These calculated values have been blurred a little, so none is exact

rhombohedral YOF, mobile interstitial S in the +2 charge state by approximate r2SCAN (remark: In r2SCAN a form with the displaced host atom further from the guest, or the host further rearranged, lies up to 0.6 eV below the lowest compact form; In r2SCAN the search met a form with two or more host atoms on other elements' sites, 2.3 eV under the path's top) → migration barrier (within the (0 0 1) plane) 1.45 eV
3C-SiC, B occupying one C site and one Al atom in place of a host Si atom side by side by approximate HSE06 → 0/-1 level below the conduction band minimum 0.93 eV
m-HfO2, complex of substitutional Si on the Hf site and F at an interstitial site at nearest-neighbour separation by approximate HSE06 (remark: Si_Hf–F_i can rearrange into a lower defect; F_i can rearrange into a lower defect) → pair binding energy for a Fermi level at mid-gap 0.5 eV
zinc-blende InP (F-43m), 1NN complex of a vacant In site with P on the In sublattice by approximate HSE06 (remark: P_In–v_In(+1) can rearrange into a lower defect; P_In–v_In can rearrange into a lower defect; v_In can rearrange into a lower defect) → reaction energy gain for P_In(+2) + v_In(-1) → P_In–v_In(+1) 0.75 eV
B4 ZnO, vacant O site directly beside the Cl-on-O substitution by approximate HSE06 → binding energy for all-neutral constituents -0.18 eV
bulk 2H-WS2, nearest-neighbor pair of niobium substituting for tungsten and a chlorine atom occupying a sulfur site by approximate HSE06 → binding energy (positive if they attract) (Fermi level at mid-gap) 0.92 eV
MoS2 (P63/mmc), migration of interstitial zirconium, bulk 2H, charge +2, unpaired electrons: 2 by approximate r2SCAN (remark: r2SCAN's barrier changed by -0.22 eV from the smaller supercell to the larger, so it may not be converged in the cell's size; The lowest form's or the saddle's largest moves, in the smaller cell and then in HSE06, add up to over 0.8 Å, so HSE06's value is less sure) → migration barrier (within the (0 0 1) plane) 1.43 eV
alpha-Al2O3, nearest-neighbor pair of substitutional Hf on the Al sublattice and C replacing an Al atom by approximate HSE06 (remark: C_Al–Hf_Al(0) has rearranged away from the named sites; C_Al–Hf_Al(-2) has rearranged away from the named sites) → 0/-2 level relative to the VBM 6.11 eV